Estimates, from a fitted model

compound | ML-estimated thermal expansion coefficient [ppm/K]
Ni2TaGe: 11.7
CrBaTeO5F2: 12.2
Na0.94Ti0.23Ni0.77O2: 13.8
IrSrO4: 11.1
Pb0.96Cd0.04Te: 20.4
Ni2LiAs3O10: 10.4
Co0.57Mg0.43O: 11.7
Ta0.67Hf0.33C0.99 (#225): 7.1
Nd1.97Yb0.03O3: 10.8
B2Sn2Se7: 15.1
LiFeSi: 15.9
Al1.036Ni0.8244Co0.0916Pd0.046: 13.0
TlBi5Se8: 15.1
TaLaO2: 9.0
Ba3YbCl9: 22.6
Co4C60 (#12): 7.0
AgGaZnTe3: 8.5
Ru6MnO13 (#148): 6.6
Fe2.32Ti0.68O4: 10.1
La2Ni0.94Sr0.06O4.15: 12.8
MoBa2O5: 13.6
Pt0.83Ru0.17: 8.7
PbBr0.32Cl3.68: 30.8
W0.1Mo0.9: 5.2